Machine-learning estimates, not calculations

orthorhombic Sr2Si(001) with a tetragonal MoSi2(101) overlayer | surrogate r2SCAN+rVV10 (remark: this method failed a lab check: work of separation) | work of separation per unit area 1.89 J m⁻²
bcc K(100) with a fcc Ag(100) overlayer | surrogate r2SCAN+rVV10 | work of separation per unit area 0.84 J m⁻²